Estimates from a network trained on simulations for real and hypothetical materials (not first-principles results).

According to ML-r2SCAN with HSE06 band edges, the Hf2Ni/GaSb(001) contact (remark: this method failed a lab check) has an electron injection barrier of 0.37 eV.
At the ML-r2SCAN+rVV10 level, the (111) surface plane of La3PdC4 (space group C2/m, monoclinic) shows a surface energy γ of 1.01 J m-2.